Estimated by a model fitted to DFT

corundum (Al2O3), 1NN complex of Ge occupying one Al site with interstitial Co / ML-estimated HSE06 / binding energy with the Fermi level at the valence band's top -1.44 eV
polar orthorhombic HfO2, C_O substitutional defect as a nearest neighbour of Cd occupying one Hf site / surrogate HSE06 / complex binding energy for total charge +4 3.49 eV